A fitted model's guesses for real and hypothetical materials (not simulated directly)

We ran ML-r²SCAN+rVV10 on Mo(110) on a scheelite-type PbWO<sub>4</sub>(101) substrate (remark: this method failed a lab check) and found that its work of separation W<sub>sep</sub> is 1.06 J/m2.

When Ca(001) on a V-terminated A15-type V<sub>3</sub>Si(001) substrate is calculated with ML-r²SCAN+rVV10 (remark: this method failed a lab check), the work of separation W<sub>sep</sub> is 1.94 J/m2.

When Tl(0001) on a rutile-type OsO<sub>2</sub>(101) substrate is calculated with ML-r²SCAN+rVV10 (remark: this method failed a lab check), the work of separation W<sub>sep</sub> is 1.21 J/m2.

When Ti(0001) on a ζ-Fe2N-type V<sub>2</sub>C(110) substrate is calculated with ML-r²SCAN+rVV10 (remark: this method failed a lab check), the work of separation W<sub>sep</sub> is 4.86 J/m2.

When Na(110) on a β-YF3-type YF<sub>3</sub>(001) substrate is calculated with ML-r²SCAN+rVV10 (remark: this method failed a lab check), the work of separation W<sub>sep</sub> is 0.57 J/m2.

When Pt<sub>3</sub>Sn(111) on a M′-fergusonite-type YTaO<sub>4</sub>(010) substrate is calculated with ML-r²SCAN+rVV10 (remark: this method failed a lab check), the work of separation W<sub>sep</sub> is 0.62 J/m2.

When V(110) on a B-terminated aluminium diboride-type ScB<sub>2</sub>(0001) substrate is calculated with ML-r²SCAN+rVV10 (remark: this method failed a lab check), the work of separation W<sub>sep</sub> is 6.59 J/m2.

We ran ML-r²SCAN+rVV10 on CoAl(110) on In2O3(0001) (corundum structure) (remark: this method failed a lab check) and found that its work of separation W<sub>sep</sub> is 1.54 J/m2.

When Ca(001) on BeAl2O4(100) (olivine structure) is calculated with ML-r²SCAN+rVV10 (remark: this method failed a lab check), the work of separation W<sub>sep</sub> is 1.82 J/m2.

We ran ML-r²SCAN+rVV10 on V(110) on a cubic perovskite-type KTaO<sub>3</sub>(110) substrate (remark: this method failed a lab check) and found that its work of separation W<sub>sep</sub> is 2.41 J/m2.

We ran ML-r²SCAN+rVV10 on Hf(0001) on a scheelite-type LiYF<sub>4</sub>(112) substrate (remark: this method failed a lab check) and found that its work of separation W<sub>sep</sub> is 0.92 J/m2.

We ran ML-r²SCAN+rVV10 on Co(0001) on a Ta-terminated 211 MAX-type Ta<sub>2</sub>AlC(0001) substrate (remark: this method failed a lab check) and found that its work of separation W<sub>sep</sub> is 5.34 J/m2.

We ran ML-r²SCAN+rVV10 on Zn(0001) on a B-terminated aluminium diboride-type TiB<sub>2</sub>(0001) substrate (remark: this method failed a lab check) and found that its work of separation W<sub>sep</sub> is 2.42 J/m2.

We ran ML-r²SCAN+rVV10 on Rh(001) on a scheelite-type LiYF<sub>4</sub>(112) substrate (remark: this method failed a lab check) and found that its work of separation W<sub>sep</sub> is 0.63 J/m2.

When CuAu(101) on a SiC(110) (zinc blende type) substrate is calculated with ML-r²SCAN+rVV10 (remark: this method failed a lab check), the work of separation W<sub>sep</sub> is 2.41 J/m2.

When RuAl(110) on a scheelite-type BaWO<sub>4</sub>(001) substrate is calculated with ML-r²SCAN+rVV10 (remark: this method failed a lab check), the work of separation W<sub>sep</sub> is 0.80 J/m2.

We ran ML-r²SCAN+rVV10 on Ta(110) on a MnP-type NiGe(210) substrate (remark: this method failed a lab check) and found that its work of separation W<sub>sep</sub> is 3.66 J/m2.

We ran ML-r²SCAN+rVV10 on V(110) on a C40-type TaSi<sub>2</sub>(0001) substrate (remark: this method failed a lab check) and found that its work of separation W<sub>sep</sub> is 5.22 J/m2.

We ran ML-r²SCAN+rVV10 on CuPd(110) on a CrB-type VB(101) substrate (remark: this method failed a lab check) and found that its work of separation W<sub>sep</sub> is 3.87 J/m2.

We ran ML-r²SCAN+rVV10 on Mo(110) on an In<sub>2</sub>O<sub>3</sub>(01−12) (corundum type) substrate (remark: this method failed a lab check) and found that its work of separation W<sub>sep</sub> is 2.88 J/m2.

We ran ML-r²SCAN+rVV10 on Bi(0001) on a Zr-terminated aluminium diboride-type ZrB<sub>2</sub>(0001) substrate (remark: this method failed a lab check) and found that its work of separation W<sub>sep</sub> is 1.79 J/m2.

When Sc(0001) on a rock salt-type KBr(110) substrate is calculated with ML-r²SCAN+rVV10 (remark: this method failed a lab check), the work of separation W<sub>sep</sub> is 0.56 J/m2.

We ran ML-r²SCAN+rVV10 on Ti(0001) on an Al-terminated γ-LiAlO2-type LiAlO<sub>2</sub>(101) substrate (remark: this method failed a lab check) and found that its work of separation W<sub>sep</sub> is 2.69 J/m2.

When RuAl(110) on an orthorhombic perovskite-type YAlO<sub>3</sub>(010) substrate is calculated with ML-r²SCAN+rVV10 (remark: this method failed a lab check), the work of separation W<sub>sep</sub> is 2.22 J/m2.

When Cr(110) on a C40-type TaSi<sub>2</sub>(11−21) substrate is calculated with ML-r²SCAN+rVV10 (remark: this method failed a lab check), the work of separation W<sub>sep</sub> is 4.13 J/m2.

When CuPd(110) on NiGe(011) (MnP structure) is calculated with ML-r²SCAN+rVV10 (remark: this method failed a lab check), the work of separation W<sub>sep</sub> is 2.87 J/m2.

We ran ML-r²SCAN+rVV10 on Sc(0001) on a Fe2P-type Pd<sub>2</sub>Si(11−21) substrate (remark: this method failed a lab check) and found that its work of separation W<sub>sep</sub> is 3.70 J/m2.

We ran ML-r²SCAN+rVV10 on Al(001) on a TiSi-terminated Mn5Si3-type Ti<sub>5</sub>Si<sub>3</sub>(10−11) substrate (remark: this method failed a lab check) and found that its work of separation W<sub>sep</sub> is 2.72 J/m2.

We ran ML-r²SCAN+rVV10 on Mo(110) on a litharge-type PbO(001) substrate (remark: this method failed a lab check) and found that its work of separation W<sub>sep</sub> is 1.04 J/m2.

When Mg(0001) on Ti-ended PbTiO3(100) (tetragonal perovskite structure) is calculated with ML-r²SCAN+rVV10 (remark: this method failed a lab check), the work of separation W<sub>sep</sub> is 1.20 J/m2.

We ran ML-r²SCAN+rVV10 on In(101) on C-ended Ti3AlC(111) (antiperovskite structure) (remark: this method failed a lab check) and found that its work of separation W<sub>sep</sub> is 2.14 J/m2.

We ran ML-r²SCAN+rVV10 on Zn(0001) on a Mo-terminated A15-type Mo<sub>3</sub>Si(110) substrate (remark: this method failed a lab check) and found that its work of separation W<sub>sep</sub> is 3.24 J/m2.